# A fitted model's guesses

ML-r2SCAN+rVV10 and PBEsol+U run on RbSnSb [P4/nmm] finished: static dielectric constant = 15.3
ML-r2SCAN+rVV10 run on CsFeSeS [C2] finished: electron effective mass = 6.1 m_e
ML-r2SCAN+rVV10 run on Co2Bi3Ru6PtO20 (102) surface [I-42m] finished: work function = 4.88 eV
ML-DFT-r2SCAN run on BaCu6As2 [P4/mmm], (112) surface finished: surface energy = 0.87 J/m2
an ML model of a learned potential run on amorphous silicon yttrium tantalum oxynitride (Si0.45Y0.34Ta0.21O1.336N0.399) finished: density = 4.87 g/cm³
ML-DFT-r2SCAN run on CaCo2AsN [Cmcm] finished: shear modulus = 69 GPa
ML-r2SCAN+rVV10 run on Mo(110) on YAlO3(100) (orthorhombic perovskite structure) (remark: this method failed a lab check) finished: work of separation = 1.82 J/m²
ML-DFT-r2SCAN run on AcMnFe2Si [Cm] finished: plasma frequency = 1.80 eV
ML-r2SCAN+rVV10 with HSE06 band edges run on Ru (11-20)/monolayer Bi2Te3 contact (remark: this method failed a lab check) finished: electron barrier = -0.52 eV
an ML model of the study of a defect (r2SCAN+rVV10, against HSE06's band edges) run on ordered Mg0.75Zn0.25Te [I-42m], lithium at the zinc position (Li_Zn) (remark: further charges may be stable) finished: defect's formation energy in mid-gap, under the growth that favours it = 0.03 eV
ML-r2SCAN+rVV10 with HSE06 band edges run on P63/mmc Hf(0001) on P4/ncc Sr3SiO5(110) (remark: this method failed a lab check) finished: electron barrier = 2.23 eV
ML-DFT-r2SCAN run on La11CoGe2 [P321] finished: bulk modulus = 32.7 GPa
ML-DFT-PBEsol run on La2OsO5 [I4/m], neutral vacancy on the oxygen sublattice (V_O), at the O-rich extreme finished: formation energy = 3.75 eV
ML-r2SCAN+U run on Pb3Mn(CO3)(PO4) [P21/m] (remark: without LO-TO splitting) finished: highest zone-center phonon = 1476 cm-1
ML-r2SCAN with HSE06 band edges run on AgZn on c-BN(001) (remark: this method failed a lab check) finished: electron barrier = 3.07 eV
ML-HSE06+SOC run on In0.5625Al0.3125Ga0.125Sb/Zn0.125Cd0.125Mg0.75Te on CdTe(110) (remark: this method failed a lab check) finished: hole barrier from the first layer into the second = 1.21 eV
ML-r2SCAN+rVV10 run on VSi2 (0001) with an Ir (111) overlayer (remark: this method failed a lab check) finished: work of separation = 5.18 J/m²
ML-RPBE run on FePt3Sn4 (10-10) surface [P63/mmc] finished: adsorption energy of H by RPBE = -0.25 eV
ML-r2SCAN+rVV10 run on R-3c AlF3(01-12) on Fd-3m Si(100), fit 4 (remark: this method failed a lab check) finished: work of separation = 0.66 J/m²
ML-DFT-r2SCAN run on RbCuCl2F (105) surface [I4/mcm], from the bulk band edges finished: ionization potential = 6.47 eV
ML-DD-RSH-CAM run on BaSr2GaO4F [I4/mcm], vacancy on the oxygen sublattice (V_O) (remark: further charges may be stable) finished: transition level above valence band (+1/0) = 4.04 eV
ML-DFT-HSE06 run on Gd7Cu16WO32 [C2], (001) surface, from the bulk band edges finished: ionization potential = 6.31 eV
ML-r2SCAN+rVV10 with HSE06 band edges run on P4/mmm TiAlN2(001) [rock salt (100)] on I4/mmm Ba2ZrS4(001) (remark: this method failed a lab check) finished: electron barrier = -0.76 eV
ML-r2SCAN+rVV10 run on PBi [P63/mmc] finished: plasma frequency = 3.93 eV
ML-HSE06+SOC run on InAs/In0.125Al0.875As0.1875Sb0.8125 heterostructure on GaSb(001) (remark: this method failed a lab check) finished: hole barrier from the first layer into the second = -0.17 eV
ML-r2SCAN+U on a learned potential's paths run on zinc metasilicate (ZnSiO3) [P-1], zinc diffusion via vacancies, ion charge: 2, path: the easiest finished: migration barrier = 0.84 eV
ML-rev-vdW-DF2 run on C42H22O2N6Se8 [P-1] finished: formation energy = 0.11 eV/atom
ML-HSE06+SOC run on InGaAs (In fraction 0.8125)/In0.5Al0.25Ga0.25As heterostructure on Ge(110) (remark: this method failed a lab check) finished: hole barrier from the first layer into the second = 0.27 eV
ML-DFT-r2SCAN run on amorphous SiO2/HfO2 stack with an oxide layer whose cations are 75% rubidium and 25% scandium (remark: a learned potential made the glass; this method failed a lab check; the HfO2 is largely crystalline) finished: threshold shift = -1.669 V
ML-DFT-r2SCAN run on La21Pt10Au5 [Cmcm] finished: shear modulus = 14.8 GPa
ML-DFT-r2SCAN run on Eu on InAlAs2(110) finished: interface energy = -2.86 J/m²
ML-DFT-r2SCAN run on ZrGe deposited on InAs (110) finished: interface energy = 0.49 J/m²